Output of a DFT surrogate for materials that may not exist.

| Formula | Symmetry | System | Method | Remark | Result |
|---|---|---|---|---|---|
| TlHBrF | #46 | (121) face | ML-r2SCAN+rVV10 | - | surface energy 0.2 J/m² |
| MgCd2Te3 | Cc | neutral Te vacancy, Te-rich | ML-r2SCAN+rVV10 | - | defect formation energy 3.0 eV |
| BeCu on Ga2AsP(110) | - | - | ML-r2SCAN | - | interface energy 1.3 J/m² |
| melt-quenched amorphous Sb15Se48As37 | - | - | ML-r2SCAN+rVV10 | a learned potential made the glass | formation energy -0.1 eV/atom |
| Mg5Fe9Si3Ir15 | #11 | - | ML-PBEsol | - | resistivity at 300 K 35 μΩ cm |
| BaY/amorphous HfSiO4, interfacial oxygen 2 nm⁻² | - | - | ML-r2SCAN | a learned potential made the glass | unrelaxed work of separation 2.6 J/m² |
| melt-quenched amorphous Si41Ga14Se45 | - | - | ML-r2SCAN+rVV10 | a learned potential made the glass | density 3.7 g/cm³ |
| melt-quenched amorphous 66.2MgO-25Sc2O3-8.8SrO (mol%) | - | - | ML-r2SCAN+rVV10 | a learned potential made the glass | Young's modulus 120 GPa |
| NaSbO3/Sr0.5Pb0.5TiO3 heterojunction, coherently strained to (001)-oriented KTaO3 | - | - | an ML model of a dielectric-dependent hybrid + SOC | this method failed a lab check | hole barrier from the first layer into the second -1.6 eV |
| Ba4SrZr3O12 | #229 | - | ML-r2SCAN | - | plasma frequency 1.5 eV |
| Na2Li2Sn4Te3S3 | P63mc | - | ML-r2SCANh | - | energy of formation -0.8 eV per atom |
| Nb2CaTe4 | P21/c | P on Te's site | ML-HSE06 | further charges may be stable | transition level above valence band (+1/0) 0.0 eV |
| La2O2S(0001) on a Bi12SiO20(110) substrate | - | - | ML-r2SCAN+rVV10 | this method failed a lab check | work of separation 0.8 J/m² |
| Y3Au3P4 | #220 | Va_{P} | ML-DD-RSH-CAM | further charges may be stable | transition level above valence band (+1/0) 0.8 eV |
| Sr2CaZnF8 | #189 | - | ML-r2SCAN | - | electronic permittivity 2.3 |
| BeSeO3 | #12 | - | ML-HSE06 | - | estimated band gap 5.3 eV |